# Predictions of a model fitted to DFT for known or invented materials (not first-principles results)

ML-DFT-r2SCAN run on Rb₃ScAs₂O₈ (P3̄m1, no. 164) finished: hole effective mass = 5.2 mₑ
ML-r2SCAN+rVV10 run on ZnK₂Rb₂P₂ (R3̄m, no. 166) finished: hole effective mass = 2.56 mₑ